| crystal | symmetry | system | functional | remark | result |
|---|---|---|---|---|---|
| Hf2 Mg1 O6 Zn1 | R3 | - | ML-r2SCAN shifted to the HSE06 gap | - | long-wavelength refractive index 1.96 |
| Al2 Cr3 Er1 Ge2 | Fmm2 | neutral V_Cr, Cr-rich | ML-r2SCAN meta-GGA | 4f moments left out | change in total magnetic moment 3.39 μ_B |